These calculated values have been blurred a little, so none is exact

diamond cubic Si (Fd-3m), nearest-neighbour pair of the Cr interstitial and a single B atom replacing Si | approximate HSE06 | binding energy (positive if they attract) (Fermi level at mid-gap) 0.49 eV
ferroelectric orthorhombic HfO2, Si-on-Hf substitution directly beside one H atom in an interstitial position | approximate HSE06 | defect-pair binding energy for Si_Hf(0) + H_i(+1) → Si_Hf–H_i(+1) 0.89 eV
β-Ga2O3, nearest-neighbour configuration of one Mg atom in place of a host Ga atom and a single In atom replacing Ga | approximate HSE06 | Fermi-level-dependent binding energy at the conduction band's bottom 0.2 eV
rhombohedral LaAlO3 (R-3c), Hf on Al's site next to Hf on Al's site | approximate HSE06 (remark: the host may rearrange around Hf_Al–Hf_Al(0)) | thermodynamic +2/0 level above the valence band 5.22 eV
Hf0.5Zr0.5O2 in hafnia's polar orthorhombic form, with Hf and Zr in alternate (001) planes, vacancy left by a missing O atom as a nearest neighbour of the Sc-on-Hf substitution | approximate HSE06 | transition level below conduction band (0/-1) 1.28 eV
2H-AlN, Si_Al-V_Al complex | approximate HSE06 | 0/-1 charge-state transition energy above the VBM 1.76 eV
TiO2, -3 state of Ta on the Ti site paired with a Ti vacancy, anatase | approximate HSE06 (remark: The r2SCAN search in 96 sites also met a path whose top is at only about 2.3 eV) | activation energy for migration (along [1 0 0]) 2.66 eV
SiGe, ordered as zinc blende (the real alloy is random), nearest-neighbor pair of P replacing a Si atom and a P_Ge substitution | approximate HSE06 (remark: P_Ge–P_Si can rearrange into a lower defect; P_Si(+1) can rearrange into a lower defect) | binding energy of the neutral pair 0.34 eV
diamond-cubic Ge, Sn occupying one Ge site as a nearest neighbour of Sn at a site normally held by Ge | approximate HSE06 | binding energy associated with Sn_Ge(0) + Sn_Ge(0) → Sn_Ge–Sn_Ge(0) -0.14 eV
α-Al2O3 (R-3c), La substituting for Al and one Mg atom in place of a host Al atom on neighbouring sites | approximate HSE06 | ε(0/-1) referenced to the valence band edge 1.45 eV
sinoite (Si2N2O), substitutional boron on the silicon sublattice beside boron replacing a silicon atom | approximate HSE06 (remark: the host may rearrange around B_Si–B_Si(+1); the host may rearrange around B_Si–B_Si(0)) | transition level above valence band (+1/0) 1.16 eV
bixbyite Y2O3, first-neighbour pair formed by a single Hf atom replacing Y and substitutional N on the O site | approximate HSE06 (remark: Hf_Y–N_O(+5) may not be converged) | transition level above valence band (+5/+3) 0.75 eV